The numbers that follow are not calculations or measurements: all are machine-learned estimates of what the specified method would give. Some random noise has been added.

ML-estimated HSE06 puts the binding energy for a single Y atom replacing Sc and Fe substituting for Sc on neighbouring sites in Sc2O3 (remark: all defects neutral) at 0.62 eV.
In the ML-estimated HSE06 description of a pair of adjacent defects in ZrSiO4 (I41/amd) comprising substitutional La on the Si site and one H atom in an interstitial position (remark: all defects neutral), the defect-pair binding energy is about 5.8 eV.
This section concerns a defect pair in ZrO2 (P21/c) with the Li_i defect next to As at a site normally held by Zr, whose neutral binding energy (referenced to the two isolated neutral defects, positive if pairing is favoured) in ML-estimated HSE06 is about 1.8 eV.
The ML-estimated HSE06 result for the neutral-pair binding energy of interstitial C taken up by the Ge monovacancy in GeO2 (P42/mnm) is about 8.0 eV.
In the ML-estimated HSE06 description of a defect pair in bulk hexagonal BN with substitutional Cu on the B site next to one Bi atom in place of a host B atom, the defect-pair binding energy (all species neutral, positive for attraction) is about 4.52 eV.
With exchange and correlation described by ML-estimated HSE06, the defect-pair binding energy for the Mo vacancy and an adsorbed Zn atom side by side in monolayer MoTe2 (remark: all defects neutral) is about 2.6 eV.
The ML-estimated HSE06 value of the defect-pair binding energy (all species neutral, positive for attraction) for one vanadium atom in an interstitial position immediately neighbouring interstitial Zn in SnO is 1.3 eV.
[ML-estimated HSE06] The binding energy (cost of moving the two defects far apart, all species neutral) for Zr on the Al sublattice with the C_O substitutional defect as its nearest neighbour in Al2O3 (C2/m) is about 2.78 eV.
We consider an extra C atom between lattice sites and the Sr_B substitutional defect on neighbouring sites in bulk hexagonal BN, for which the ML-estimated HSE06 pair dissociation energy (energy needed to split the neutral pair into isolated neutral defects) is 4.4 eV.
What does ML-estimated HSE06 give for the pair stabilization energy (energy saved by combining two neutral defects into a neutral complex) of Ba at a site normally held by Ga with a single Cr interstitial as its nearest neighbour in GaSb (F-43m)? 1.9 eV.
